1. Ca2SiTeO6 (R3), neutral O vacancy, oxygen chemical potential at its upper limit: ML-HSE06 hybrid DFT energy of formation 3.35 eV
2. amorphous Te35Nb28Ta21Ti16 oxide: ML-r2SCAN+rVV10 (remark: a learned potential made the glass) ΔE_form -2.38 eV atom⁻¹
3. cadmium(II) selenide (P63mc), Sm replacing Cd: ML-r2SCAN+rVV10 with HSE06 band edges (remark: further charges may be stable; 4f levels left out) (+1/0) thermodynamic transition level above the valence band edge 1.57 eV
4. melt-quenched amorphous Nb2O5–PbO (37.9 mol% Nb2O5, 62.1 mol% PbO): ML-r2SCAN+rVV10 (remark: a learned potential made the glass) dens. 6.22 g/cm³
5. In2SiTe (I-42d), (101)-oriented surface, from the bulk band edges: ML-r2SCAN+rVV10 ionization energy 4.82 eV
6. hexagonal MoTe2(0001)/Ca4P2O(001) interface: ML-r2SCAN+rVV10 with HSE06 band edges valence band discontinuity ΔE_v (positive if higher in MoTe2) -0.37 eV
7. Al0.4375Ga0.5625As/Hg0.0625Zn0.9375Te on GaAs(110): ML-HSE06+SOC (remark: this method failed a lab check) valence band discontinuity ΔE_v (positive if higher in Al0.4375Ga0.5625As) -0.65 eV
8. MgGa2Sn3 (P2): ML-DFT (PBEsol) bulk modulus 49.1 GPa
9. AlN(000-1)–VP interface: ML-r2SCAN with HSE06 band edges (remark: this method failed a lab check) electron Schottky barrier 2.00 eV
10. TiAl3(101)/hexagonal GaN(10-10) interface: ML-r2SCAN+rVV10 with HSE06 band edges (remark: this method failed a lab check) electron Schottky barrier 0.89 eV
11. Ti (P6/mmm), dilute Fe solute: ML-r2SCAN meta-GGA dissolution energy from the elemental solute 0.57 eV
12. Nb2Se3(10-1) grown on Sc4C3(110): ML-r2SCAN+rVV10 (remark: this method failed a lab check) work of separation 1.63 J m-2
13. potassium metagermanate (P212121), Ti replacing Ge: ML-DD-RSH-CAM (remark: further charges may be stable) (+1/0) thermodynamic transition level above the valence band edge 2.79 eV
14. amorphous Sr40Al37Si23 oxide: ML-r2SCAN meta-GGA (remark: a learned potential made the glass) energy of formation per atom -3.18 eV atom⁻¹
15. melt-quenched amorphous SiO2–Al2O3 (89.5 mol% SiO2, 10.5 mol% Al2O3): ML-r2SCAN meta-GGA (remark: a learned potential made the glass) energy of formation per atom -2.93 eV atom⁻¹
16. NaTaO3(001)–Zr(0001) interface: ML-r2SCAN+rVV10 with HSE06 band edges electron Schottky barrier 0.00 eV